Machine-learning estimates, not calculations

ML-r2SCAN+rVV10 predicts that a film of Sr$_{3}$Ti$_{2}$O$_{7}$(001) on InAs(100) has a work of separation of 0.6 J m⁻².
ML-r2SCAN+rVV10 predicts that a film of Zr$_{3}$AlN(001) on Na(100) has a work of separation of 1.1 J m⁻².
ML-r2SCAN+rVV10 predicts that P63/mmc Hf2S(0001) on Fd-3m ZnAl2S4(111) (remark: this method failed a lab check: work of separation) has a work of separation of 2.7 J m⁻².
ML-r2SCAN+rVV10 gives a film of K(110) on Ba$_{3}$W$_{2}$O$_{9}$(01$\bar{1}$2) (remark: this method failed a lab check: work of separation) a work of separation of 0.6 J m⁻².